## orthorhombic aluminum tantalate (Cmmm), calculated at 300 K
ML-r2SCAN meta-GGA results
lattice contribution to the thermal conductivity with 100 nm grains: 11.2 W/(m K)